Surrogate-model predictions

According to ML-predicted r2SCAN, diffusion of interstitial P in polar orthorhombic hafnium oxide (+3 charge state) has a migration barrier of 1.6 eV.